* DyB3Rh2O9 [P-4m2]: ML-r²SCAN electronic contribution to the dielectric constant from r2SCAN 5.19
* melt-quenched amorphous 68.4Al2O3·7La2O3·14MgO·10.5SiO2: ML-r²SCAN (remark: a learned potential made the glass) ΔE_f -3.16 eV atom⁻¹
* PuNi3-type PrNi3(0001) surface: an ML model of the study of adsorption in HSE06 (starting from r²SCAN's structures) ΔE_H* (HSE06) -0.86 eV
* Co2ZnGe2 (cobalt zinc germanide) [#51]: ML-r²SCAN room-temperature resistivity 14.7 μΩ·cm
* cubic GaP (110)/tetragonal K2HgO2 (001), coincidence cell 2: ML-r²SCAN+rVV10 with HSE06 band edges valence band offset E_v(film) − E_v(substrate) -0.95 eV
* intermetallic LiYPtSn [#216], Y vacancy diffusion, ion charge: 2, path: the easiest: ML-r²SCAN+rVV10 on a learned potential's paths activation energy for migration 1.67 eV
* TiSi2 (010) [Fddd]/orthorhombic Sb2Se3 (100): ML-r²SCAN+rVV10 with HSE06 band edges (remark: this method failed a lab check) Schottky barrier height for electrons 0.49 eV
* intermetallic Pt2CuGa [#139]: ML-r²SCAN estimated E_g 0.00 eV